Surrogate-model predictions

With estimated HSE06, we obtain for Mo_Hf-Cd_Hf in monoclinic hafnia in P2_1/c (remark: shallow levels aren't counted) a (-1/0) defect level above the top of the valence band of 3.09 eV.

Calculations on Ti_Zn-Mg_Zn in cubic zinc sulphide with ML-estimated HSE06 (remark: shallow levels aren't counted) yield a (0/+1) defect level above the top of the valence band of 2.1 eV.

Calculations on Fe_Al-Ca_Al in aluminum nitride with ML-estimated HSE06 (remark: shallow levels aren't counted) yield a (-1/0) defect level above the top of the valence band of 1.31 eV.

Calculations on an interstitial vanadium atom complexed with a P dopant on an O site in corundum (aluminum oxide) with estimated HSE06 (remark: shallow levels aren't counted) yield a (+4/+5) defect level above the top of the valence band of 0.97 eV.

With ML-estimated HSE06, we obtain for Te_Si-Li_Si in silicon (remark: shallow levels aren't counted) a (0/+1) defect level above the top of the valence band of 0.76 eV.

Calculations on Hf_La-Ag_Al in rhombohedral LAO with ML-estimated HSE06 (remark: shallow levels aren't counted) yield a (-1/0) defect level above the top of the valence band of 1.37 eV.

With ML-estimated HSE06, we obtain for Zr_Sc-In_Sc in cubic scandia in Ia-3 (remark: shallow levels aren't counted) a (-3/-1) defect level above the top of the valence band of 5.64 eV.

With ML-HSE06, we obtain for F_i-Ag_Ti in rutile titania (remark: shallow levels aren't counted) a (0/+1) defect level above the top of the valence band of 0.29 eV.

With ML-predicted HSE06, we obtain for As on N's site next to Se on N's site in wurtzite GaN in P63mc (remark: shallow levels aren't counted) a (+1/+2) defect level above the top of the valence band of 0.29 eV.

With estimated HSE06, we obtain for Sr_Zr-Sn_Zr in monoclinic zirconium dioxide (remark: shallow levels aren't counted) a (-2/0) defect level above the top of the valence band of 1.42 eV.

Calculations on Au on C's site next to Si on C's site in C in Fd-3m with ML-predicted HSE06 (remark: shallow levels aren't counted) yield a (-2/-1) defect level above the top of the valence band of 4.91 eV.

With ML-estimated HSE06, we obtain for Na on Hf's site next to Zn on Hf's site in HfZrO4 in Pc (an ordered alloy) (remark: shallow levels aren't counted) a (-1/0) defect level above the top of the valence band of 0.99 eV.